Approximate values from a learned model for materials that may not exist (not calculations):

With ML-PBE0, we obtain for Cs4TlPd2BiF12 (R-3) an estimated electronic band gap of 3.84 eV.
Calculations on Y10Mn5Co5Si6Ge4C5 (P2/m) with ML-r2SCAN yield a bulk elastic modulus of 111 GPa.
Calculations on CaMgAu2Zn2 (P-3m1) with ML-r2SCAN yield a bulk elastic modulus of 69 GPa.
Calculations on Pb3CoON2 (P4/mmm) with ML-HSE06 yield an estimated electronic band gap of 0.22 eV.